Estimated by a model fitted to DFT

| Compound | Space group | System | Functional | Result |
|---|---|---|---|---|
| 4H-silicon carbide | - | Mn in an interstitial position next to Be incorporated on the Si sublattice | surrogate HSE06 hybrid DFT | pairing energy for Fermi level at the conduction band minimum (energy cost of separating the pair) 1.3 eV |
| bixbyite indium(III) oxide | Ia-3 | Nb incorporated on the In sublattice next to B incorporated on the In sublattice | ML-HSE06 hybrid DFT | pairing energy for (B_In-Nb_In)[+2] from B_In[0] + Nb_In[+2] (energy cost of separating the pair) 0.4 eV |
| zincblende gallium(III) arsenide | F-43m | Mg incorporated on the Ga sublattice next to C incorporated on the Ga sublattice | estimated HSE06 hybrid DFT | pairing energy for Fermi level at the valence band maximum (energy cost of separating the pair) 0.52 eV |
| wurtzite beryllia | P63mc | Cr in an interstitial position next to K incorporated on the Be sublattice | ML-predicted HSE06 hybrid DFT | pairing energy for neutral defects (energy cost of separating the pair) 5.46 eV |